1. WSi2N4 monolayer/Sn(101): ML-r2SCAN+rVV10 unrelaxed separation energy per unit area 0.29 J/m2
2. V3Ge in contact with AlSb(001): ML-r2SCAN with HSE06 band edges (remark: this method failed a lab check) n-SBH 1.07 eV
3. Tl(0001)/ZnF2(110): ML-r2SCAN+rVV10 (remark: this method failed a lab check) work of separation 0.50 J/m2
4. SnAl3MgN5 in P4/mmm, tetragonal, Ni-for-Al substitution: ML-HSE06 (remark: further charges may be stable) E(−1/0) - E_VBM 1.09 eV